Machine-learning estimates, not calculations

Cmcm CrB(111) on P63/mmc ScTe(10-10) was studied in ML-r2SCAN+rVV10, where its ideal work of separation equals 1.33 J/m^2.

Within ML-r2SCAN+rVV10, palladium(111) grown on LaZn(111) is found to have an ideal work of separation of 3.79 J/m^2.

Fm-3m Co2FeGa(111) on Fm-3m Pt(111) was studied in ML-r2SCAN+rVV10, where its ideal work of separation equals 4.63 J/m^2.

LaPb3(100) grown on nickel carbide (10-14) was studied in ML-r2SCAN+rVV10, where its ideal work of separation equals 2.85 J/m^2.